Neural-network predictions for materials that may not exist (not simulated directly)

We ran ML-r²SCAN on a (001) slab of Y$_{2}$Au$_{3}$Zn$_{9}$ [Cmcm] and found that its workfunction is 4.11 eV.
When a (001) slab of Rh$_{2}$InGe [Pmmn] is calculated with ML-r²SCAN, the workfunction is 4.16 eV.
When a (001) slab of Na$_{2}$Eu$_{2}$Ag$_{2}$As [I4$_{1}$/amd] is calculated with ML-r²SCAN, the workfunction is 2.39 eV.
When the (110) surface of PtW [Pm-3m] is calculated with ML-r²SCAN, the workfunction is 5.02 eV.